Predictions of a model fitted to DFT for known or invented materials (not calculations):

When TiRh(100) surface in Pmma is calculated with ML-r²SCAN, the work function is 4.28 eV.